Estimates, from a fitted model

For each compound: ML-estimated bulk modulus K [GPa]; ML-estimated Debye temperature [K]
BiSeCl is 30.0 149
Cr2 Mn2 O11 Sr4 is 145 497
B5 H3 I4 Mg8 P10 is 31.7 266
Hf1 Ti2 is 103 286
SrOs2O6 (space group Fd-3m) is 109 303
Mg1.75Cd0.25FeH6 is 69 636
Ca1 Cl1 Ge1 N1 O1 is 53 352
Sr8V7H22 is 59 412
Bi0.1Sb1.9Te3 is 36.7 164
Co7 S10 Tm1 is 108 394
CaPt is 85 230
InSbTaTi is 115 250
C1 O8 Te3 is 39.6 257
Gd2 S7 Ti2 is 82 323
FeMo3P2 is 242 491
Al3 Ca1 Ga1 Gd2 O10 is 172 578
Pd2 Yb1 is 133 213
Au1 Ge1 Rb1 S3 is 17.8 155
monoclinic F6 K2 Mo1 (space group C2/m) is 27.3 281
cubic V2Al16.16Sn4.04 (space group Fd-3m) is 85 366
Se8 Sn1 Ta6 is 93 219
K8 Pd1 S6 is 24.1 236
Ce2 F4 Te1 is 71 284
Cs2TeBr5.4Cl0.6 is 13.7 123